Surrogate-model predictions

Formula & Functional & Work of separation W_sep [J/m^2] \\
\hline
Pm-3m PrHg(110)/Fdd2 Y3Ge5(011) stack & surrogate r2SCAN+rVV10 & 1.9 \\